Machine-learning estimates (not first-principles results)

In₀.₅Al₀.₅As₀.₇₅Sb₀.₂₅/Ga₀.₁₂₅In₀.₈₇₅P interface on a (001) InP substrate
functional: ML-HSE06 + spin-orbit coupling
remark: this method failed a lab check
valence band offset ΔEv (positive if lower in In₀.₈₇₅Ga₀.₁₂₅P): 0.5 eV

Ga₀.₉₃₇₅In₀.₀₆₂₅As/Sn₀.₀₃₁₂₅Ge₀.₉₆₈₇₅ interface on a (001) Si substrate
functional: ML-HSE06 + spin-orbit coupling
remark: this method failed a lab check
valence band offset ΔEv (positive if lower in Ge₀.₉₆₈₇₅Sn₀.₀₃₁₂₅): -0.6 eV

AlAs0.9375P0.0625/Al0.8125Ga0.1875P on GaAs0.3125P0.6875(001)
functional: ML-HSE06 + spin-orbit coupling
remark: this method failed a lab check
valence band offset ΔEv (positive if lower in Al₀.₈₁₂₅Ga₀.₁₈₇₅P): 0.5 eV

AlSb/Mg₀.₅Zn₀.₅Te interface on a (001) GaSb substrate
functional: ML-HSE06 + spin-orbit coupling
remark: this method failed a lab check
valence band offset ΔEv (positive if lower in Zn₀.₅Mg₀.₅Te): 0.8 eV

Zn₀.₈₇₅Cd₀.₁₂₅S₀.₃₁₂₅Se₀.₆₈₇₅/Hg₀.₆₈₇₅Cd₀.₁₈₇₅Mg₀.₁₂₅S₀.₈₇₅Se₀.₁₂₅ interface on a (001) InP substrate
functional: ML-HSE06 + spin-orbit coupling
remark: this method failed a lab check
valence band offset ΔEv (positive if lower in Hg₀.₆₈₇₅Cd₀.₁₈₇₅Mg₀.₁₂₅S₀.₈₇₅Se₀.₁₂₅): 0.1 eV

Ga₀.₂₅Al₀.₇₅As/AlAs interface on a (110) Hg₀.₃₁₂₅Mg₀.₆₈₇₅S substrate
functional: ML-HSE06 + spin-orbit coupling
remark: this method failed a lab check
valence band offset ΔEv (positive if lower in AlAs): 0.2 eV

Ge₀.₃₇₅Si₀.₆₂₅/Ge₀.₀₆₂₅Si₀.₉₃₇₅ interface on a (001) Ge substrate
functional: ML-HSE06 + spin-orbit coupling
remark: this method failed a lab check
valence band offset ΔEv (positive if lower in Si₀.₉₃₇₅Ge₀.₀₆₂₅): 0.1 eV

Al0.5Ga0.5As/Al0.25In0.75As on GaAs(001)
functional: ML-HSE06 + spin-orbit coupling
remark: this method failed a lab check
valence band offset ΔEv (positive if lower in Al₀.₂₅In₀.₇₅As): -0.4 eV

Ga₀.₂₅In₀.₇₅As/In₀.₁₂₅Al₀.₆₂₅Ga₀.₂₅Sb interface on a (001) AlAs substrate
functional: ML-HSE06 + spin-orbit coupling
remark: this method failed a lab check
valence band offset ΔEv (positive if lower in In₀.₁₂₅Al₀.₆₂₅Ga₀.₂₅Sb): -0.7 eV

Al0.125Ga0.875As0.625Sb0.375/In0.375Al0.625As0.875Sb0.125 on AlP(110)
functional: ML-HSE06 + spin-orbit coupling
remark: this method failed a lab check
valence band offset ΔEv (positive if lower in In₀.₃₇₅Al₀.₆₂₅As₀.₈₇₅Sb₀.₁₂₅): 0.4 eV

Al₀.₆₈₇₅Ga₀.₃₁₂₅As₀.₄₃₇₅P₀.₅₆₂₅/In₀.₁₂₅Al₀.₇₅Ga₀.₁₂₅P₀.₈₁₂₅Sb₀.₁₈₇₅ interface on a (001) GaAs substrate
functional: ML-HSE06 + spin-orbit coupling
remark: this method failed a lab check
valence band offset ΔEv (positive if lower in In₀.₁₂₅Al₀.₇₅Ga₀.₁₂₅P₀.₈₁₂₅Sb₀.₁₈₇₅): -0.2 eV

In₀.₆₂₅Ga₀.₃₇₅As₀.₆₈₇₅P₀.₃₁₂₅/In₀.₈₇₅Ga₀.₁₂₅As₀.₅P₀.₅ interface on a (001) InP substrate
functional: ML-HSE06 + spin-orbit coupling
remark: this method failed a lab check
valence band offset ΔEv (positive if lower in In₀.₈₇₅Ga₀.₁₂₅As₀.₅P₀.₅): 0.1 eV

AlSb₀.₁₈₇₅As₀.₈₁₂₅/In₀.₅₆₂₅Al₀.₁₈₇₅Ga₀.₂₅As interface on a (001) GaAs substrate
functional: ML-HSE06 + spin-orbit coupling
remark: this method failed a lab check
valence band offset ΔEv (positive if lower in In₀.₅₆₂₅Al₀.₁₈₇₅Ga₀.₂₅As): -0.3 eV

InSb₀.₀₆₂₅As₀.₉₃₇₅/InP interface on a (001) In₀.₈₇₅Al₀.₁₂₅As substrate
functional: ML-HSE06 + spin-orbit coupling
remark: this method failed a lab check
valence band offset ΔEv (positive if lower in InP): 0.4 eV

In₀.₅₆₂₅Al₀.₁₂₅Ga₀.₃₁₂₅As/GaSb₀.₆₈₇₅As₀.₃₁₂₅ interface on a (001) InP substrate
functional: ML-HSE06 + spin-orbit coupling
remark: this method failed a lab check
valence band offset ΔEv (positive if lower in GaAs₀.₃₁₂₅Sb₀.₆₈₇₅): -0.6 eV

Ga₀.₂₅In₀.₇₅As/Ga₀.₈₁₂₅Al₀.₁₈₇₅As interface on a (001) AlAs₀.₆₈₇₅P₀.₃₁₂₅ substrate
functional: ML-HSE06 + spin-orbit coupling
remark: this method failed a lab check
valence band offset ΔEv (positive if lower in Al₀.₁₈₇₅Ga₀.₈₁₂₅As): 0.4 eV

Ga₀.₈₁₂₅Al₀.₁₈₇₅P/Ga₀.₇₅In₀.₂₅P interface on a (001) AlAs₀.₈₇₅Sb₀.₁₂₅ substrate
functional: ML-HSE06 + spin-orbit coupling
remark: this method failed a lab check
valence band offset ΔEv (positive if lower in In₀.₂₅Ga₀.₇₅P): 0.0 eV

GaAs/AlSb₀.₅P₀.₅ interface on a (001) Si₀.₁₂₅Ge₀.₈₇₅ substrate
functional: ML-HSE06 + spin-orbit coupling
remark: this method failed a lab check
valence band offset ΔEv (positive if lower in AlP₀.₅Sb₀.₅): -0.1 eV

Ga₀.₉₃₇₅In₀.₀₆₂₅As/AlSb₀.₅As₀.₅ interface on a (001) GaSb substrate
functional: ML-HSE06 + spin-orbit coupling
remark: this method failed a lab check
valence band offset ΔEv (positive if lower in AlAs₀.₅Sb₀.₅): 0.3 eV

Hg₀.₅Mg₀.₅Se₀.₇₅Te₀.₂₅/Ga₀.₉₃₇₅In₀.₀₆₂₅Sb interface on a (001) GaSb substrate
functional: ML-HSE06 + spin-orbit coupling
remark: this method failed a lab check
valence band offset ΔEv (positive if lower in In₀.₀₆₂₅Ga₀.₉₃₇₅Sb): -1.1 eV

MgTe₀.₉₃₇₅Se₀.₀₆₂₅/Cd₀.₅Hg₀.₅Te interface on a (110) InSb substrate
functional: ML-HSE06 + spin-orbit coupling
remark: this method failed a lab check
valence band offset ΔEv (positive if lower in Hg₀.₅Cd₀.₅Te): -0.9 eV

In₀.₄₃₇₅Ga₀.₅₆₂₅As₀.₄₃₇₅Sb₀.₅₆₂₅/In₀.₅Al₀.₅As₀.₅₆₂₅Sb₀.₄₃₇₅ interface on a (001) In₀.₂₅Ga₀.₇₅As substrate
functional: ML-HSE06 + spin-orbit coupling
remark: this method failed a lab check
valence band offset ΔEv (positive if lower in In₀.₅Al₀.₅As₀.₅₆₂₅Sb₀.₄₃₇₅): 0.3 eV

Zn0.875Cd0.125Se/ZnS0.625Te0.375 on GaSb(001)
functional: ML-HSE06 + spin-orbit coupling
remark: this method failed a lab check
valence band offset ΔEv (positive if lower in ZnS₀.₆₂₅Te₀.₃₇₅): -0.4 eV

In₀.₃₁₂₅Al₀.₆₈₇₅As₀.₈₁₂₅P₀.₁₈₇₅/GaSb₀.₃₇₅P₀.₆₂₅ interface on a (001) InP substrate
functional: ML-HSE06 + spin-orbit coupling
remark: this method failed a lab check
valence band offset ΔEv (positive if lower in GaP₀.₆₂₅Sb₀.₃₇₅): -0.6 eV

In₀.₄₃₇₅Ga₀.₅₆₂₅As₀.₆₂₅P₀.₃₇₅/Ga₀.₃₁₂₅Al₀.₆₈₇₅As interface on a (110) InP substrate
functional: ML-HSE06 + spin-orbit coupling
remark: this method failed a lab check
valence band offset ΔEv (positive if lower in Al₀.₆₈₇₅Ga₀.₃₁₂₅As): 0.1 eV

GaAs0.4375P0.5625/GaAs0.8125Sb0.1875 on GaAs(001)
functional: ML-HSE06 + spin-orbit coupling
remark: this method failed a lab check
valence band offset ΔEv (positive if lower in GaAs₀.₈₁₂₅Sb₀.₁₈₇₅): -0.5 eV

InP₀.₁₂₅As₀.₈₇₅/InP₀.₇₅As₀.₂₅ interface on a (001) InP substrate
functional: ML-HSE06 + spin-orbit coupling
remark: this method failed a lab check
valence band offset ΔEv (positive if lower in InAs₀.₂₅P₀.₇₅): 0.4 eV

Zn0.3125Cd0.6875Se/InAs on GaAs0.5P0.5(001)
functional: ML-HSE06 + spin-orbit coupling
remark: this method failed a lab check
valence band offset ΔEv (positive if lower in InAs): -1.0 eV

Ga₀.₂₅In₀.₇₅P/Hg₀.₆₂₅Cd₀.₃₇₅S₀.₈₁₂₅Te₀.₁₈₇₅ interface on a (001) InAs₀.₅P₀.₅ substrate
functional: ML-HSE06 + spin-orbit coupling
remark: this method failed a lab check
valence band offset ΔEv (positive if lower in Hg₀.₆₂₅Cd₀.₃₇₅S₀.₈₁₂₅Te₀.₁₈₇₅): 0.2 eV

Ge/Al0.125Ga0.875As0.75P0.25 on GaP(001)
functional: ML-HSE06 + spin-orbit coupling
remark: this method failed a lab check
valence band offset ΔEv (positive if lower in Al₀.₁₂₅Ga₀.₈₇₅As₀.₇₅P₀.₂₅): 0.8 eV

InAs0.625P0.375/InAs0.8125P0.1875 on InP(001)
functional: ML-HSE06 + spin-orbit coupling
remark: this method failed a lab check
valence band offset ΔEv (positive if lower in InAs₀.₈₁₂₅P₀.₁₈₇₅): -0.1 eV

InAs0.375P0.625/In0.6875Al0.3125As0.375Sb0.625 on GaSb(110)
functional: ML-HSE06 + spin-orbit coupling
remark: this method failed a lab check
valence band offset ΔEv (positive if lower in In₀.₆₈₇₅Al₀.₃₁₂₅As₀.₃₇₅Sb₀.₆₂₅): -0.6 eV